# Surrogate-model predictions for known or invented materials (not first-principles results)

According to ML-r2SCAN+U, monoclinic Cu4Ni2TeMoO12 (C2/m, No. 12) has a mean electron effective mass of 5 electron masses.